Calculated results with some random noise added

Crystal & Space group & Case & Method & Remark & Result \\
\hline
wurtzite AlN & P63mc & Ge on Al's site next to interstitial H & approximate HSE06 & - & binding energy for neutral pair from neutral constituents (energy released on pairing) 3.53 eV \\
GaN & - & H$_{i}$–C$_{Ga}$ center & approximate HSE06 & - & binding energy for C$_{Ga}^{•}$ + H$_{i}^{•}$ → (C$_{Ga}$-H$_{i}$)$^{••}$ (energy released on pairing) 1.33 eV \\
4H-SiC & No. 186 & P$_{C}$–Cl$_{C}$ center & approximate HSE06 & - & binding energy for Cl$_{C}^{×}$ + P$_{C}^{•}$ → (Cl$_{C}$-P$_{C}$)$^{•}$ (energy released on pairing) -0.15 eV \\
monoclinic ZrO$_{2}$ & No. 14 & H$_{i}$–Va$_{O}$ center & approximate HSE06 & - & binding energy for Fermi level at the host's own trapped hole's level (energy released on pairing) -0.38 eV \\
hexagonal La$_{2}$O$_{3}$ & No. 164 & H$_{i}$–Si$_{La}$ center & approximate HSE06 & - & binding energy for Si$_{La}$′ + H$_{i}$′ → (Si$_{La}$-H$_{i}$)′′ (energy released on pairing) 0.15 eV \\
baddeleyite-type HfO$_{2}$ & - & Sr$_{Hf}$–Sr$_{Hf}$ center & approximate HSE06 & - & binding energy for Fermi level at the conduction band minimum (energy released on pairing) -0.65 eV \\
ordered Hf$_{0.5}$Zr$_{0.5}$O$_{2}$ & No. 7 & Y$_{Hf}$–Al$_{Hf}$ center, modeled as an ordered alloy & approximate HSE06 & the host may rearrange around Al_Hf–Y_Hf(0) & binding energy for neutral pair from neutral constituents (energy released on pairing) 1.53 eV \\
CdTe & - & H$_{i}$–H$_{i}$ center & approximate HSE06 & - & binding energy for neutral pair from neutral constituents (energy released on pairing) 3.01 eV \\